Values estimated by a neural network for materials that may not exist (not simulated directly):

[ML-r2SCAN meta-GGA] Y4NbZn5 in P4/mmm: T_lum (film thickness 10 nm) = 25 %
[ML-r2SCAN meta-GGA] ErV6Se8 in Cmmm: lowest bulk plasmon energy = 20 eV
[ML-r2SCAN meta-GGA] C2Ta3Mo4 in Cc: lowest plasma frequency ωp = 3.8 eV
[ML-r2SCAN meta-GGA] CuAl2Te3S in P1: transport spin polarization Pt = -28 %
[ML-r2SCAN meta-GGA] Sc3RhGaNi2Mn2 in Amm2: density of states at the Fermi level with spin-orbit coupling = 0.63 per eV per atom
[ML-r2SCAN with HSE06 band edges] BaNdGaO4 in P2_12_12_1, point defect As_O, under the most favorable growth conditions for the defect (remark: further charges may be stable): ΔEf(q = +2) with the Fermi energy at the VBM = -1.5 eV
[ML-HSE06 hybrid DFT] K3(PF6)Br2 in F-43m: predicted fundamental gap including spin–orbit effects = 5.3 eV
[ML-r2SCAN shifted to the HSE06 gap] Na5Tm4C4O16F in I-4: linear absorption coefficient (direct transitions, 589 nm) = 0 per μm